Estimated by a model fitted to DFT

Crystal  Space group  Case  Functional  Remark  (3+/2+) triple donor level above the valence band [eV]
4H-silicon carbide  P63mc  complex of C-site Be and Si-site Sc  ML-estimated hybrid DFT (HSE06)  shallow levels aren't counted  0.01